Estimates, from a fitted model

For each compound: ML-estimated E_g [electron-volts]; ML-estimated atomic volume [Å³]; ML-estimated Debye temperature [K]
CdAg$_2$V$_2$S$_6$, 0.8, 19.79, 220
CuMgS$_2$, 1.5, 19.04, 320
Ag0.5Na0.5Br, 3.6, 25.5, 170
Li4.42Cr0.58TeO6, 2.7, 9.19, 580
La2SnO5, 4.3, 15.63, 380
Nd$_{0.01}$La$_{0.99}$SiNO$_2$, 4.9, 14.16, 450
Ca$_{0.2}$Pr$_{0.8}$CoO$_3$, 0.9, 10.91, 500
SrHf0.5Pt0.5O3, 2.6, 12.88, 410
GaAs$_{0.69}$Bi$_{0.31}$, 0.38, 24.9, 270
Ag$_3$In$_2$La$_8$Sb$_3$O$_{22}$, 3.2, 14.72, 350
Ta11(BaO6)5, 3.6, 13.65, 380
ZnSe$_{0.77}$Te$_{0.23}$, 2.3, 23.8, 260
Hg$_{6.75}$Cu$_{0.75}$As$_4$Cl$_6$, 1.6, 25.3, 150
Si0.13Ge0.87, 0.8, 22.3, 380
CaO$_6$SSr$_2$ (P2$_1$/c), 5.6, 13.41, 460
B$_{15}$K, 0.58, 8.49, 1100
Ga$_2$Y$_3$Dy$_3$S$_{12}$, 2.6, 22.3, 310
Cd$_{0.3}$Zn$_{0.7}$Se (I$\bar{4}$2m), 2.3, 24.1, 240
Mo$_3$Sr$_2$O$_8$, 0.9, 13.21, 450
ReSSe$_{0.8}$Ti$_{0.2}$, 0.77, 19.07, 270
LiTa$_{0.9}$P$_{0.1}$O$_3$, 4.5, 10.72, 500
In$_{1.88}$Ir$_{0.12}$S$_3$ (R$\bar{3}$c), 1.9, 22.1, 260
SnMgSrS$_4$, 2.6, 25.1, 270
Sm$_{0.69}$Ag$_3$As$_{0.31}$S$_3$, 1.7, 21.1, 180
As0.04P0.96, 0.51, 20.4, 310
FeTe$_{1.6}$B$_{0.4}$, 0.58, 21.8, 200
ScCa$_2$PS$_6$ (Fm$\bar{3}$m), 2.2, 21.9, 330
Cr$_2$Te$_2$O$_9$, 2.6, 11.13, 550
ordered Na$_{1.5}$Li$_{0.5}$Se, 2.9, 22.7, 300
Si$_{0.92}$Ge$_{0.08}$O$_2$, 7.9, 12.79, 560
ScZn$_{0.6}$Cu$_{0.4}$Ca$_{0.01}$O$_2$, 3.5, 12.17, 500
Ca$_{0.85}$Ba$_{0.15}$Se, 3.7, 27.5, 290